# Values estimated by a neural network (not calculations)

[ML-r2SCAN] Ga₁₂Pt₇Ca₂ (P6̄): maximum Drude plasma frequency = 5.4 eV